formula  symmetry  case  functional  remark  result
Ca4Pt2Ag5  #22  neutral Pt-site vacancy (VPt), Pt-rich regime  ML-r2SCAN  -  ΔE_f 1.58 eV
Cu12H8CdI2N2  #15  -  ML-HSE06  -  estimated E_gap 1.58 eV
film of Cd(0001) on MnP-structured NiSi(011)  -  -  ML-r²SCAN+rVV10  this method failed a lab check  work of separation W_sep 1.57 J m-2
SrTiO3/NaSbSe3, pseudomorphic on KTaO3(001)  -  -  an ML model of a dielectric-dependent hybrid + SOC  this method failed a lab check  valence band offset ΔE_v (positive if lower in NaSbSe3) 0.03 eV
MgS1−xSex (x = 0.5)/CdS1−xSex (x = 0.0625), pseudomorphic on GaSb(001)  -  -  ML-HSE06 + SOC  this method failed a lab check  conduction band offset ΔE_c (positive if lower in MgS0.5Se0.5) -1.26 eV
KLi3SiO4  #88  interstitial O (O_i)  ML-r²SCAN with HSE06 band edges  further charges may be stable  (0/-1) defect level above the top of the valence band 3.40 eV
RaCaGaNbO6  F-43m  (110) surface  ML-r2SCAN  -  valence band maximum below the vacuum level 6.03 eV
ScOF  #187  -  ML-r2SCAN  -  electron band mass 1.54 mₑ
GaAs1−xSbx (x = 0.5625)/AlAs1−xSbx (x = 0.125), pseudomorphic on Ge(001)  -  -  ML-HSE06 + SOC  this method failed a lab check  conduction band offset ΔE_c (positive if lower in GaAs0.4375Sb0.5625) -0.18 eV
Ca2RhNi2  #65  -  ML-HSE06  -  estimated E_gap 0.00 eV
CoRu2As2  I4/mmm  (001) surface  ML-r2SCAN  -  work function 4.56 eV
K2MnSi3O8  P1  -  ML-r²SCAN+U+rVV10  -  K_0 48.5 GPa
glassy Te58Ge23Se19  -  -  ML-r²SCAN with HSE06's shift  a learned potential made the glass; this method failed a lab check  estimated Tauc gap energy E_T 0.77 eV
NiCoSn4  #140  -  ML-r2SCAN  -  Drude plasma energy ħΩ_p 3.70 eV
IrPt3Ga2  #51  -  ML-r2SCAN  -  K_0 234 GPa
ThNiGe2(131) surface  #63  -  an ML model of the study of adsorption in HSE06 (starting from r²SCAN's structures)  -  DFT-HSE06 adsorption energy of atomic sulfur -1.83 eV